Machine-learning estimates, not calculations

According to ML-estimated DFT-HSE06, a Ni interstitial defect neighboring a substitutional N impurity at the O site in α-alumina has a binding energy (positive if they attract) (Fermi level at the valence band's top) of -2.62 eV.
At the surrogate DFT-HSE06 level, a substitutional Cl impurity at the O site neighboring a substitutional As impurity at the O site in monoclinic zirconia (space group P2_1/c) (remark: shallow levels aren't counted) shows a transition level below conduction band (+3/+2) of 3.14 eV.
According to ML-estimated DFT-HSE06, a substitutional Cr atom neighboring a substitutional B atom in silicon (remark: shallow levels aren't counted) has a transition level below conduction band (+1/0) of 0.66 eV.
According to surrogate DFT-HSE06, a substitutional Mg impurity at the Sn site neighboring a substitutional Ca impurity at the Sn site in cassiterite (tin dioxide) has a binding energy (positive if they attract) (Fermi level at the valence band's top) of 1.24 eV.
According to surrogate DFT-HSE06, a substitutional Pd impurity at the Si site neighboring a substitutional Cr impurity at the Si site in zinc blende SiGe (an ordered alloy) has a binding energy (positive if they attract) (Cr_Si(0) + Pd_Si(0) → Cr_Si–Pd_Si(0)) of 0.24 eV.
At the estimated DFT-HSE06 level, Se on O's site next to a vacancy of O in cubic Sc2O3 (space group Ia-3) (remark: shallow levels aren't counted) shows a transition level above valence band (+4/+2) of 1.15 eV.
According to surrogate DFT-r2SCAN, interstitial Ga diffusion in magnesium oxide (q = -1) has a migration barrier of 0.86 eV.
According to estimated DFT-HSE06, an O interstitial defect neighboring an O interstitial defect in germanium has a binding energy (positive if they attract) (between neutral defects) of 0.6 eV.
At the ML-DFT-r2SCAN level, interstitial Mo diffusion in gallium oxide (space group C2/m) (β-phase, q = +6) shows a migration barrier of 1.88 eV.
At the ML-predicted DFT-HSE06 level, a Na interstitial defect neighboring a substitutional Ti impurity at the Al site in aluminum arsenide (remark: shallow levels aren't counted) shows a transition level above valence band (+2/+1) of 0.61 eV.
At the estimated DFT-HSE06 level, a Be interstitial defect neighboring a substitutional Ti impurity at the Hf site in baddeleyite-type hafnium oxide shows a binding energy (positive if they attract) (Ti_Hf(-1) + Be_i(0) → Ti_Hf–Be_i(-1)) of 0.44 eV.
According to surrogate DFT-HSE06, a substitutional Se impurity at the C site neighboring a substitutional Al impurity at the Si site in 4H-silicon carbide (remark: shallow levels aren't counted) has a transition level above valence band (+1/0) of 2.94 eV.
At the ML-predicted DFT-HSE06 level, a substitutional Te impurity at the O site neighboring a substitutional Mo impurity at the Zn site in zinc oxide shows a binding energy (positive if they attract) (Mo_Zn(+1) + Te_O(0) + e⁻ → Mo_Zn–Te_O(0)) of 0.33 eV.
At the surrogate DFT-HSE06 level, a substitutional In atom neighboring a substitutional B atom in carbon (space group Fd-3m) shows a binding energy (positive if they attract) (B_C(-1) + In_C(+1) + h⁺ → B_C–In_C(+1)) of 3.11 eV.
At the ML-DFT-HSE06 level, a substitutional Sc impurity at the Al site neighboring a substitutional Re impurity at the Al site in aluminum nitride shows a binding energy (positive if they attract) (Re_Al(-1) + Sc_Al(0) → Re_Al–Sc_Al(-1)) of 0.34 eV.
At the surrogate DFT-HSE06 level, Sb on Hf's site next to a vacancy of Si in HfSiO4 (space group I41/amd) (remark: shallow levels aren't counted) shows a transition level below conduction band (+1/0) of 5.46 eV.
At the ML-estimated DFT-HSE06 level, a substitutional C impurity at the Si site neighboring a substitutional C impurity at the N site in β-silicon nitride shows a binding energy (positive if they attract) (Fermi level at the conduction band's bottom) of -0.73 eV.
At the estimated DFT-HSE06 level, a Cu interstitial defect neighboring a substitutional Lu impurity at the La site in A-lanthanum oxide shows a binding energy (positive if they attract) (Lu_La(0) + Cu_i(-1) → Lu_La–Cu_i(-1)) of 0.3 eV.
According to ML-DFT-HSE06, Ga migration by the interstitial mechanism in Y2O3 (space group Ia-3) (bixbyite, charge -1) has a migration barrier of 1.09 eV.
At the surrogate DFT-r2SCAN level, Br migration by the vacancy mechanism in Mo (space group Im-3m) (bcc, on Mo's site, paired with a vacancy of Mo) shows a migration barrier of 1.5 eV.
At the ML-estimated DFT-HSE06 level, Ag on Si's site next to interstitial N in α-quartz SiO2 (space group P3221) shows a binding energy (positive if they attract) (between neutral defects) of 4.25 eV.
According to estimated DFT-HSE06, W on Ga's site next to interstitial H in InGaZnO4 (space group P2/m) (an ordered alloy) has a binding energy (positive if they attract) (Fermi level at the valence band's top) of -0.78 eV.
At the estimated DFT-HSE06 level, Fe migration by the vacancy mechanism in ZnSe (space group F-43m) (zinc-blende, on Zn's site, paired with a vacancy of Zn, charge 0) shows a migration barrier of 1.44 eV.
According to surrogate DFT-HSE06, a substitutional C impurity at the O site neighboring a substitutional Ba impurity at the Ti site in rutile titanium dioxide (remark: shallow levels aren't counted) has a transition level above valence band (0/-1) of 2.81 eV.
According to ML-estimated DFT-HSE06, Hf on O's site next to Y on Zr's site in HfZrO4 (space group Pc) (an ordered alloy) has a binding energy (positive if they attract) (Hf_O(+2) + Y_Zr(-1) → Hf_O–Y_Zr(+1)) of 0.73 eV.
According to surrogate DFT-HSE06, Mg on Ga's site next to Nb on Ga's site in wurtzite GaN (space group P63mc) has a binding energy (positive if they attract) (Mg_Ga(-1) + Nb_Ga(+2) → Mg_Ga–Nb_Ga(+1)) of 1.06 eV.
At the estimated DFT-HSE06 level, a substitutional Si impurity at the Ga site neighboring a substitutional C impurity at the In site in CuAu-type GaInAs2 (an ordered alloy) (remark: shallow levels aren't counted) shows a transition level above valence band (+2/+1) of 0.61 eV.
According to ML-predicted DFT-HSE06, a missing Ga atom neighboring a substitutional Al impurity at the Ga site in gallium arsenide has a binding energy (positive if they attract) (Al_Ga(0) + v_Ga(-3) → Al_Ga–v_Ga(-3)) of 0.03 eV.
At the surrogate DFT-HSE06 level, a substitutional Sn impurity at the Ga site neighboring a substitutional N impurity at the Sb site in gallium antimonide shows a binding energy (positive if they attract) (between neutral defects) of 0.3 eV.
According to surrogate DFT-HSE06, In on W's site next to In on W's site in 2H-WSe2 (space group P63/mmc) has a binding energy (positive if they attract) (In_W(-1) + In_W(0) → In_W–In_W(-1)) of 0.24 eV.
At the surrogate DFT-HSE06 level, La on B's site next to interstitial vanadium (V, which isn't a vacancy) in BN (space group F-43m) (remark: shallow levels aren't counted) shows a transition level above valence band (+1/0) of 4.35 eV.
At the surrogate DFT-HSE06 level, interstitial Zr diffusion in yttrium oxyfluoride (space group R-3m) (rhombohedral, q = +4) shows a migration barrier of 2.34 eV.